# Values estimated by a neural network for possibly hypothetical materials (not first-principles results)

ML-r2SCAN predicts that Ca2GaNi6BSb4 (#8) has a stiffness coefficient c12 of 56 GPa.